Estimated by a model fitted to DFT

Compound	Theory	Remark	W_sep [J m⁻²]
Pm-3m YB6(111) on I41/amd Sn(101)	surrogate r2SCAN+rVV10	-	0.99
MoN(10-10)/MgAl2O4(100) interface	surrogate r2SCAN+rVV10	this method failed a lab check: work of separation	2.85
Ru(0001) on fluorite-type CoSi2(110)	surrogate r2SCAN+rVV10	this method has passed no lab check, and failed one on pairs that react	4.59
LaRu2(100)/Ni3Sn4(001) interface	surrogate r2SCAN+rVV10	-	2.7
Cmcm HfTe5(010) on P63/mmc ScTe(10-10)	surrogate r2SCAN+rVV10	-	0.5
LaPd3(111)/K2S(111) interface	surrogate r2SCAN+rVV10	this method failed a lab check: work of separation	0.57
TiAl(001)/Mo2GaC(10-12) interface	surrogate r2SCAN+rVV10	-	5
Nb5Se4(100)/PdGa(110) interface	surrogate r2SCAN+rVV10	-	1.19
HoN(100)/InP(110) interface	surrogate r2SCAN+rVV10	-	0.66
P-421m AgYTe2(001) on P4/nmm AcOBr(001)	surrogate r2SCAN+rVV10	-	0.18
CuMnAs(001)/Cu2ZnSnS4(100) interface	surrogate r2SCAN+rVV10	this method failed a lab check: work of separation	1.94
β-W(111)/NbAs(101) interface	surrogate r2SCAN+rVV10	-	4.6